Surrogate-model predictions

Formula, Method, Remark, Work of separation [J/m^2]
Pnma PtSi(011) on P42/mnm FeF2(101), estimated r2SCAN+rVV10, this method failed a lab check: work of separation, 1.16
cubic TlBr (100) with a rhombohedral CuAlO2 (01-12) overlayer, estimated r2SCAN+rVV10, -, 0.42
tetragonal Si3Ge (110) [diamond structure (100)] with a cubic NaCl (100) overlayer, estimated r2SCAN+rVV10, -, 0.27
rhombohedral AgInO2 (01-12) with a tetragonal CuAu (101) overlayer, estimated r2SCAN+rVV10, this method failed a lab check: work of separation, 1.32
trigonal BaMg2Sb2 (0001) with a bct In (110) overlayer, estimated r2SCAN+rVV10, this method failed a lab check: work of separation, 0.69
C-type Lu2Si2O7 (110) with a cubic YN (100) overlayer, estimated r2SCAN+rVV10, -, 1.36
P4/mmm MnAl(001) on Cmcm LaRh(111), estimated r2SCAN+rVV10, -, 2.58
cubic InAs (110) with a cubic Ti2C (111) overlayer, estimated r2SCAN+rVV10, this method failed a lab check: work of separation, 2.81
rhombohedral KPrO2 (10-14) with a tetragonal BiOF (001) overlayer, estimated r2SCAN+rVV10, -, 0.9
monoclinic Hf2Te (001) with a B2 ThTe (110) overlayer, estimated r2SCAN+rVV10, -, 1.39
P6/mmm TaB2(0001) on P63/mcm Y5Si3(0001), estimated r2SCAN+rVV10, -, 3.72
rhombohedral TlBiTe2 (0001) with a rhombohedral Al4C3 (0001) overlayer, estimated r2SCAN+rVV10, -, 0.36
orthorhombic Y4C5 (100) with a monoclinic Ir4Si5 (001) overlayer, estimated r2SCAN+rVV10, -, 2.63
cubic Ca (100) with a body-centered cubic Li (100) overlayer, estimated r2SCAN+rVV10, -, 0.87
NaCl-type LiI (110) with an orthorhombic Sr2SnS4 (100) overlayer, estimated r2SCAN+rVV10, -, 0.71
body-centered cubic Li (110) with a TiSi2 (001) (Cmcm) overlayer, estimated r2SCAN+rVV10, -, 1.85